Compound, Symmetry, Functional, Bulk modulus [GPa]
Au3 Ta1 Te4, No. 215, ML-r2SCAN+rVV10, 34.4